According to ML-RPBE, AuCu3-type USn<sub>3</sub>(111) surface has an adsorption energy of OH calculated with the RPBE functional of -1.01 eV.

At the ML-r²SCAN+rVV10 level, a cubic Ir<sub>3</sub>Ge<sub>7</sub>(110)/orthorhombic BaSi<sub>2</sub>O<sub>5</sub>(100) junction (remark: this method failed a lab check) shows an interfacial work of separation of 0.57 J m⁻².